Machine-learning estimates, not calculations

Compound, Space group, Case, Functional, Result
monoclinic hafnium oxide, P2_1/c, Si–Co complex (Si_Hf–Co_i), ML-DFT-HSE06, binding energy (positive if they attract) (Fermi level at mid-gap) 1.09 eV
ZrSiO4, I41/amd, B on Zr's site next to Hf on Si's site, ML-estimated DFT-HSE06, binding energy (positive if they attract) (B_Zr(0) + Hf_Si(0) → B_Zr–Hf_Si(0)) 0.94 eV